Machine-learning estimates, not calculations

{"compound": "wurtzite gallium nitride", "system": "(S_N–Te_N) defect complex", "method": "ML-estimated DFT-HSE06", "pairing energy for (S_N–Te_N) (q = +2) formed from S_N (q = +1) + Te_N (q = +1) (energy released on pairing) [eV]": -0.39}
{"compound": "HfSiO4", "space_group": "I41/amd", "system": "Ta on Si's site next to Zr on Hf's site", "method": "ML-estimated DFT-HSE06", "pairing energy for neutral defects (energy released on pairing) [eV]": 0.33}
{"compound": "corundum (alumina)", "system": "(Al_O–P_O) defect complex", "method": "ML-DFT-HSE06", "pairing energy for (Al_O–P_O) (q = -1) formed from Al_O (q = 0) + P_O (q = -1) (energy released on pairing) [eV]": 1.59}
{"compound": "HfZrO4", "space_group": "Pc", "system": "N on O's site next to Sc on Zr's site, an ordered alloy", "method": "ML-estimated DFT-HSE06", "pairing energy for (N_O–Sc_Zr) (q = +2) formed from N_O (q = +3) + Sc_Zr (q = -1) (energy released on pairing) [eV]": 0.93}